# Surrogate-model predictions for real and hypothetical materials (not simulated directly)

HfH3N4NaO2 (P2_1/c) by ML-r²SCAN+rVV10 => CBM effective mass 2.66 m0
Mo5Si3(101)/rhombohedral Al2O3(01-12) by ML-r²SCAN+rVV10 (remark: this method failed a lab check) => work of interfacial separation 1.71 J/m2
ZnZr4N3 (P63/mmc) by ML-r²SCAN => intraband plasma frequency 3.21 eV
GaSb (gallium antimonide) (P6_3mc), substitutional Se on the Sb site (SeSb), at the allowed chemical potentials that minimize its formation energy by ML-r²SCAN+rVV10 with HSE06 band edges (remark: further charges may be stable) => formation energy with the Fermi level at midgap 0.94 eV
(110) Y2GeTe2Se surface (Cmc2_1), from the bulk band edges by ML-HSE06 => ionization energy 4.78 eV
InGaP (In fraction 0.8125)/CdSSe (Se fraction 0.75) heterojunction (substrate: GaSb(001)) by ML-HSE06 + spin-orbit coupling (remark: this method failed a lab check) => valence band lineup (In0.8125Ga0.1875P measured from CdS0.25Se0.75) 0.63 eV
TiSi2(111) [Fddd] contact on CaMnO3(010) by ML-r²SCAN+rVV10 with HSE06 band edges (remark: this method failed a lab check) => n-type Schottky barrier height -0.19 eV
W3RhB3 (Cmcm) by ML-r²SCAN => modulus of rigidity (G) 190 GPa